Surrogate-model predictions (not calculations).

| Crystal | Space group | Functional | C11 [GPa] |
|---|---|---|---|
| Sc2Ag3Sb3 | Pbcn | ML-r²SCAN+rVV10 | 112 |
| Sr3Pt2Ta4 | P-4m2 | ML-r2SCAN meta-GGA | 130 |
| BaCuMg14O16 | Pmmm | ML-r2SCAN meta-GGA | 262 |
| Al2Ag8PdPt | F-43m | ML-r2SCAN meta-GGA | 155 |
| WPd4Au | C2/m | ML-r2SCAN meta-GGA | 316 |
| Ca3CdPtO6 | R-3c | ML-r2SCAN meta-GGA | 190 |
| SrSc18Ga15Hg2 | P321 | ML-r2SCAN meta-GGA | 145 |
| BaHfZn4 | P6/mmm | ML-r2SCAN meta-GGA | 142 |